These calculated values have been blurred a little, so none is exact

Crystal & Symmetry & System & Method & E_b (Li_Al′′ + S_N• ⇌ (Li_Al-S_N)′, > 0 is attractive) [eV] \\
\hline
wurtzite AlN & P63mc & Li on Al's site next to S on N's site & approximate HSE06 hybrid DFT & 2 \\